## Mn₃Ni₆Ga (space group Cmmm, #65)
ML-DFT-r2SCAN results
maximum on-site magnetic moment: 3.68 μB

## ZrCr₂B₆ (space group C2/m, #12)
ML-DFT-r2SCAN results
Young's modulus: 506 GPa

## Er₆BeAs₂Pt₈S₁₁ (space group C2/m, #12), at 300 K
ML-DFT-r2SCAN results
frequency ω at which the normalized cumulative κ_L reaches 50%: 32.2 cm^-1

## BaCuPS₄ (space group I4̄, #82), at 300 K
ML-r²SCAN+rVV10 results
median relaxation time τ of the heat carriers: 7.1 ps